- I4/mcm TiSb2(112) on Pmc21 AlGaN2(010) [wurtzite (10-10)], fit 4: ML-r²SCAN+rVV10 with HSE06 band edges (remark: this method failed a lab check) Schottky barrier to the conduction band 1.71 eV
- Pm$\bar{3}$m LuMg(110) on I4$_1$/amd hafnium silicate (101): ML-r²SCAN+rVV10 with HSE06 band edges (remark: this method failed a lab check) Schottky barrier to the conduction band 2.14 eV
- P6$_3$/mmc titanium(0001) on P$\bar{6}$m2 aluminum monoselenide (0001): ML-r²SCAN+rVV10 with HSE06 band edges (remark: this method failed a lab check) Schottky barrier to the conduction band 1.13 eV
- I41md TaP(001) on I-42d SiO2(001): ML-r²SCAN+rVV10 with HSE06 band edges (remark: this method failed a lab check) Schottky barrier to the conduction band 2.95 eV
- Fm-3m PtIn2(110) on F-43m SiC(100): ML-r²SCAN+rVV10 with HSE06 band edges (remark: this method failed a lab check) Schottky barrier to the conduction band 0.67 eV
- P6$_3$/mmc Ti$_2$AlN(0001) on Cmcm aluminum titanate (011): ML-r²SCAN+rVV10 with HSE06 band edges (remark: this method failed a lab check) Schottky barrier to the conduction band 0.51 eV
- Pm$\bar{3}$m LuMg(100) on P6$_3$mc aluminum nitride (11$\bar{2}$0): ML-r²SCAN+rVV10 with HSE06 band edges (remark: this method failed a lab check) Schottky barrier to the conduction band 2.51 eV
- Pm$\bar{3}$n niobium-germanium(100) on F$\bar{4}$3m boron nitride (100), fit 2: ML-r²SCAN+rVV10 with HSE06 band edges (remark: this method failed a lab check) Schottky barrier to the conduction band 2.96 eV